Predictions of a model fitted to DFT for possibly hypothetical materials (not first-principles results):

ScTa2Al (No. 225), (100) surface
functional: ML-r²SCAN
surface formation energy: 1.80 J/m^2

KCeS3 (P-1), (010) surface
functional: ML-r²SCAN+rVV10
surface formation energy: 0.34 J/m^2